{"formula": "crystalline Ta3La on amorphous Al2O3", "xc": "ML-r²SCAN", "remark": "a learned potential made the glass; this method failed a lab check", "Φm,eff [eV]": 3.44}
{"formula": "Nb3Pb on amorphous SiO2", "xc": "ML-r²SCAN", "remark": "a learned potential made the glass; this method failed a lab check", "Φm,eff [eV]": 4.22}
{"formula": "InTi/HfSiO₄ stack", "xc": "ML-r²SCAN", "remark": "a learned potential made the glass; this method failed a lab check", "Φm,eff [eV]": 4.15}
{"formula": "crystalline Ta₃TiN₄/HfSiO₄ stack, interfacial oxygen 7 nm⁻²", "xc": "ML-r²SCAN", "remark": "a learned potential made the glass; this method failed a lab check", "Φm,eff [eV]": 5.60}